According to ML-r²SCAN+rVV10, C₁₉H₁₆ClNO₂ (P1̄) has an enthalpy of formation of -0.11 eV/atom.
At the ML-RPBE level, the (001) surface plane of TiNi₃Hg intermetallic (P4/nmm) shows an E_ads(C) from RPBE of 4.36 eV.
According to ML-r²SCAN, the (112̄0) surface plane of La₃O₃Se (R3̄) (from the bulk band edges) has an ionization potential (IP) of 2.42 eV.
According to ML-r²SCAN, thallium gallium chloride (Tl₂GaCl₉) (C222₁) has an estimated E_g of 1.59 eV.
According to ML-r²SCAN, Hf₈In₁₆NiIr₄ intermetallic (P2/m) has a shear modulus of 47.9 GPa.
At the ML-r²SCAN level, amorphous Al₀.₅₉Si₀.₃₃Y₀.₀₈O₁.₆₆₅ (remark: a learned potential made the glass) shows a formation energy per atom of -3.11 eV/atom.
According to ML-r²SCAN+rVV10, the (010) surface plane of potassium cadmium indium phosphide (KCdInP₂) (P1̄) (from the bulk band edges) has an ionization potential (IP) of 3.92 eV.
According to ML-r²SCAN, Mn₈Rh₃Ag intermetallic (P3̄m1) has a shear modulus of 63 GPa.